According to ML-r2SCAN+U shifted to the HSE06 gap, Cd5MnO6 (C2/m, No. 12) has a refractive index at 589 nm of 2.39.

According to ML-r2SCAN+U+rVV10 shifted to the HSE06 gap, CdSnCl6 (P-31c, No. 163) has a refractive index at 589 nm of 1.88.

According to ML-r2SCAN+U shifted to the HSE06 gap, RbNiInF6 (Imma, No. 74) has a refractive index at 589 nm of 1.47.

At the ML-r2SCAN+rVV10 shifted to the HSE06 gap level, Sn2GeO4 (P21/c, No. 14) shows a refractive index at 589 nm of 2.27.

According to ML-r2SCAN+rVV10 shifted to the HSE06 gap, Rb2Po (Fm-3m, No. 225) has a refractive index at 589 nm of 2.16.

According to ML-r2SCAN shifted to the HSE06 gap, Pb4Zr3MnO12 (I4mm, No. 107) has a refractive index at 589 nm of 2.38.

According to ML-r2SCAN shifted to the HSE06 gap, SiSn7O16 (Immm) has a refractive index at 589 nm of 1.97.

According to ML-r2SCAN+U shifted to the HSE06 gap, MnTiY4O12 (C2, No. 5) has a refractive index at 589 nm of 2.58.

At the ML-r2SCAN+rVV10 shifted to the HSE06 gap level, Sr4GeAs4 (P-43n, No. 218) shows a refractive index at 589 nm of 3.66.

According to ML-r2SCAN+U shifted to the HSE06 gap, AgCrPtO4 (Imma) has a refractive index at 589 nm of 2.77.

According to ML-r2SCAN+rVV10 shifted to the HSE06 gap, Eu2Ca2Sb2S (I4/mmm, No. 139) has a refractive index at 589 nm of 3.19.

According to ML-r2SCAN shifted to the HSE06 gap + SOC, La3BiO6 (R-3) has a refractive index at 589 nm of 2.20.

According to ML-r2SCAN shifted to the HSE06 gap, BaPuO3 (Pnma, No. 62) has a refractive index at 589 nm of 2.16.

According to ML-r2SCAN shifted to the HSE06 gap, Li2CaGeO4 (P3121, No. 152) has a refractive index at 589 nm of 1.73.

According to ML-r2SCAN+U shifted to the HSE06 gap, Mn7GaO10Br3 (Fm-3m, No. 225) has a refractive index at 589 nm of 2.33.

At the ML-r2SCAN+rVV10 shifted to the HSE06 gap level, Rb3IrCl6 (P21/c, No. 14) shows a refractive index at 589 nm of 1.76.